Throughout this document, values are a machine-learned model's estimates of what the named functional would produce, not calculations or measurements. Some random noise has been added.

The ML-HSE06 result for the binding energy (positive if they attract) (between neutral defects) of a Pd–Sc defect pair ($\mathrm{Pd_{i}}$–$\mathrm{Sc_{i}}$) in Cu$_{2}$O (Pn$\bar{3}$m, #224) is 2.3 eV.
Here the energy of segregation (dopant at the optimal interface site minus dopant in the semiconductor) for As at a site normally held by Si at the junction of Re and Si(100) (remark: an idealized interface) is given by ML-r²SCAN as -1.23 eV.
As for a fluorine–platinum defect pair (F_O–Pt_i) in quartz (silica) (P3_221, No. 154), the binding energy Eb (neutral defects, > 0 is attractive) with ML-HSE06 comes out at 1.91 eV.
Note on interstitial C at the Si(111) face beneath a layer of Ti$_3$Ga (remark: an idealized interface): bulk-to-interface transfer energy (dopant energy at the best interface site minus that in the semiconductor) with ML-r²SCAN is -3.1 eV.
The ML-r2SCAN+rVV10 number for the film-substrate work of separation (including relaxation, with the impurity remaining on the surface where it is more stable) of the Ag(111)-on-Ca-terminated CaSnO$_3$(010) interface carrying F at 1/2 monolayer coverage (remark: this method failed a lab check: a work of adhesion's change between two substrates) is about 1.2 J/m2.
For Mn on Si's site next to interstitial B in zinc-blende SiGe (F-43m, an ordered alloy), the association energy (isolated defects minus complex) for neutral defects at the ML-HSE06 level of theory is 3.99 eV.
The entry for the Li interstitial added to a vacancy whose nearest neighbours include two Zn in Ge (remark: all defects neutral) records the ML-HSE06 interstitial trapping energy as 1.8 eV.
Note on TiN(001) bonded to MoB(112) with 9.1 atoms/nm² of N in between (remark: not checked against measurements): work of separation after relaxation with ML-r²SCAN is 1.2 J/m2.
Entry for interstitial manganese neighboring interstitial molybdenum (Mn<sub>i</sub>–Mo<sub>i</sub>) in m-HfO<sub>2</sub>: ML-HSE06 binding energy (positive if they attract) (between neutral defects) = 1.03 eV.
With the ML-r²SCAN functional, the segregation energy (best interface site versus semiconductor bulk, negative values favour pile-up) for a substitutional Te atom at the junction of Ta$_2$Si (CuAl2 type) and Si(100) (remark: an idealized interface) works out to -1.5 eV.
Q: What is the ML-r2SCAN+rVV10 relaxed work of adhesion for the Ag(111)/Ta-terminated ε-TaN-type TaN(0001) junction incorporating 4.3 atoms of H per square nanometre (remark: this method has passed no lab check, and failed one on pairs that react)? A: 2.5 J/m2.
For the vacancy–lithium complex (V_O–Li_i) in zirconium silicate (ZrSiO4) (I4_1/amd), the binding energy (positive if they attract) (between neutral defects) expected from ML-HSE06 is 1.6 eV.
